Neural-network predictions for possibly hypothetical materials (not first-principles results)

We ran ML-r2SCAN meta-GGA on the Pd-Cu-Ca compound Pd5Cu4Ca [#190] and found that its bulk modulus B_0 is 138 GPa.